Neural-network predictions (not simulated directly)

the CaO(100)/As2S3(010) heterojunction was studied in ML-r²SCAN+rVV10 with HSE06 band edges, where its valence offset (film less substrate) equals 0.4 eV. Within ML-r²SCAN+rVV10 with HSE06 band edges, the BaZrO3(100)/Al4C3(0001) heterojunction is found to have a valence offset (film less substrate) of -2.7 eV. Within ML-r²SCAN+rVV10 with HSE06 band edges, the CuAlSe2(101)/CsS(011) heterojunction is found to have a valence offset (film less substrate) of -0.8 eV. Within ML-r²SCAN+rVV10 with HSE06 band edges, the SrS(100)/LaCuOSe(101) heterojunction is found to have a valence offset (film less substrate) of -1.2 eV. the Na2O(111)/MgAl2C2(0001) heterojunction was studied in ML-r²SCAN+rVV10 with HSE06 band edges, where its valence offset (film less substrate) equals -2.3 eV. Within ML-r²SCAN+rVV10 with HSE06 band edges, Pm-3m CsAu(100) on P63mc InN(10-10) is found to have a valence offset (film less substrate) of 0.3 eV. Within ML-r²SCAN+rVV10 with HSE06 band edges, the Au2O3(010)/InSb(110) heterojunction is found to have a valence offset (film less substrate) of -1.2 eV. Within ML-r²SCAN+rVV10 with HSE06 band edges, Pa-3 MgSe2(110) on P41212 TeO2(100) is found to have a valence offset (film less substrate) of 1.6 eV.